Estimates, from a fitted model

ML-estimated Debye temperature θ_D [K]
CrP1.25As0.75: 590
KLi2P: 392
V0.94Ni0.06Pt1.05Sb: 253
Ge4Ir: 321
Pr2B6Rh3: 442
Ga0.02Ni0.98P2: 535
Mn3AsRh: 342
Lu0.5Tm0.5Ni0.68Si3.13: 472
Fe0.56In2.44O4 (space group #227): 407
TaFe1.23Te0.75Se2.25 (space group #11): 200
Mg(FeCo)6: 449
P0.036Ir0.58Rh0.324Se2: 235
AlZn5: 337
SrLiSbO3: 292
Ga2Pd (space group #142): 275
Mn8Si4Pt2: 396
AgTe2O: 153
InMn4Sr: 267
Ta0.84Re0.16: 281
PC4S4N4Cl2O6 (space group #15): 212
CaFe2Sb2: 218
K3Zn2SbO6: 377
Nb3Rh0.08Au0.92: 267
Mn3Si0.25P0.75: 449